Surrogate-model predictions

{"formula": "wurtzite GaN", "sg": "P63mc", "case": "nearest-neighbour configuration of an extra C atom between lattice sites and P at a site normally held by N", "xc": "ML-HSE06", "binding energy of the complex formed via P_N(+1) + C_i(+2) → P_N–C_i(+3) [eV]": 0.99}
{"formula": "silicon", "case": "Pd_Si-Ni_i complex", "xc": "ML-HSE06", "pair binding energy at total charge 0 [eV]": 0.5}
{"formula": "HfZrO4", "sg": "Pc", "case": "nearest-neighbour configuration of In occupying one Zr site and Y occupying one Zr site, an ordered alloy", "xc": "surrogate HSE06", "binding energy (positive if they attract) (In_Zr(-1) + Y_Zr(-1) → In_Zr–Y_Zr(-2)) [eV]": -0.14}
{"formula": "α-quartz SiO2", "case": "nearest-neighbour configuration of substitutional Fe on the Si site and Sc at a site normally held by Si", "xc": "ML-estimated HSE06", "binding energy for E_F pinned at the valence band's top [eV]": 0.5}
{"formula": "4H-SiC", "case": "Cu_i defect adjacent to substitutional O on the C site", "xc": "surrogate HSE06", "binding energy evaluated at mid-gap [eV]": 0.41}
{"formula": "β-Si3N4", "case": "nearest-neighbor pair of a Ta atom occupying a Si site and C on the Si site", "xc": "surrogate HSE06", "fixed-charge binding energy for C_Si(-2) + Ta_Si(0) → C_Si–Ta_Si(-2) [eV]": 2.16}
{"formula": "monoclinic ZrO2", "case": "Be_Zr-V_Zr pair", "xc": "surrogate HSE06", "charge-neutral pair binding energy [eV]": 1.47}
{"formula": "bulk hexagonal BN", "case": "Be_B-Sn_B pair", "xc": "estimated HSE06", "binding energy (positive if they attract) (between neutral defects) [eV]": 4.12}